{"formula": "Sr2SbN3", "sg": "C2/m, #12", "xc": "ML-DD-r2SCANH with spin-orbit coupling", "excess of the least direct gap over the band gap by DD-r2SCANH [eV]": 0.038}
{"formula": "AgAuGa2S4", "sg": "I-4, #82", "xc": "ML-DD-r2SCANH with spin-orbit coupling", "excess of the least direct gap over the band gap by DD-r2SCANH [eV]": 0.003}
{"formula": "Pb2SnO4", "sg": "P4_2/mbc, #135", "xc": "ML-DD-r2SCANH with spin-orbit coupling", "excess of the least direct gap over the band gap by DD-r2SCANH [eV]": 0.023}
{"formula": "AgSc2AsS2", "sg": "Cm", "xc": "ML-DD-r2SCANH with spin-orbit coupling", "excess of the least direct gap over the band gap by DD-r2SCANH [eV]": 0.376}
{"formula": "AgGa2AsS2", "sg": "I-4m2, #119", "xc": "ML-DD-r2SCANH with spin-orbit coupling", "excess of the least direct gap over the band gap by DD-r2SCANH [eV]": 0.002}
{"formula": "CaSiN2", "sg": "Cmce", "xc": "ML-DD-r2SCANH with spin-orbit coupling", "excess of the least direct gap over the band gap by DD-r2SCANH [eV]": 0.060}
{"formula": "Na2Cd12S15", "sg": "P1, #1", "xc": "ML-DD-r2SCANH with spin-orbit coupling", "excess of the least direct gap over the band gap by DD-r2SCANH [eV]": 0.010}
{"formula": "ScNaI4", "sg": "P21/c", "xc": "ML-DD-r2SCANH with spin-orbit coupling", "excess of the least direct gap over the band gap by DD-r2SCANH [eV]": 0.023}